Surrogate-model predictions

According to ML-estimated hybrid DFT (HSE06), the complex formed by substitutional Cd on the In site and substitutional F on the P site in cubic indium phosphide [F-43m, #216] has a binding energy (positive if they attract) (Fermi level at the conduction band's bottom) of 0.46 eV.

According to surrogate hybrid DFT (HSE06), Cu on C's site next to interstitial H in 4H-SiC [P63mc] has a binding energy (positive if they attract) (Cu_C(0) + H_i(+1) → Cu_C–H_i(+1)) of 1.39 eV.

According to ML-hybrid DFT (HSE06), the complex formed by substitutional Al on the W site and substitutional As on the W site in 2H-tungsten diselenide has a binding energy (positive if they attract) (between neutral defects) of 0.61 eV.

At the ML-estimated hybrid DFT (HSE06) level, B on Hf's site next to interstitial Cr in monoclinic HfO2 [P21/c] shows a binding energy (positive if they attract) (B_Hf(-1) + Cr_i(+3) → B_Hf–Cr_i(+2)) of 2.59 eV.